diarsenic trisulfide (space group P21/m, no. 11), neutral As vacancy, As-rich
functional: ML-r2SCAN+rVV10
defect formation enthalpy ΔH_f: 1.29 eV

CaHgPo2 (space group R-3m, no. 166), (10-17) facet
functional: ML-r2SCAN+rVV10
WF: 4.66 eV

Zr7InGa4 (space group I4/mcm, no. 140)
functional: ML-r²SCAN
room-temperature resistivity: 110 uOhm cm

Na2RuGe2 (space group P-42m, no. 111), (001) facet
functional: ML-RPBE
N adsorption energy (RPBE): 0.80 eV

Cu2NiGeTe4 (space group Pc, no. 7)
functional: ML-HSE06 with spin-orbit coupling
predicted E_g: 0.10 eV

CaMn2Bi2 (space group P21/m, no. 11)
functional: ML-HSE
predicted E_g: 0.11 eV

Ge0.59375Si0.40625/Ge0.25Si0.75 heterostructure grown on InP(001)
functional: ML-HSE06 + SOC
remark: this method failed a lab check
conduction band step from the first layer to the second layer: -0.21 eV

Y4Hf3O12 (space group P-1, no. 2), In dopant on a Hf site, in the growth that favours it most
functional: ML-r2SCAN with HSE06 band edges
remark: further charges may be stable
E_form (E_F at midgap): -0.04 eV

TiSi–amorphous Al2O3 interface
functional: ML-r²SCAN
remark: a learned potential made the glass
unrelaxed work of adhesion: 1.76 J/m2

InTl2ZnCl5 (space group I4/mcm, no. 140)
functional: ML-r2SCAN+rVV10
conduction-band effective mass: 0.57 m_e

Sb (01-12)–1L WS2 interface
functional: ML-r2SCAN+rVV10
rigid work of separation: 0.35 J/m2

LaFeW2N6 (space group P21/m, no. 11)
functional: ML-r2SCANh
predicted E_g: 2.00 eV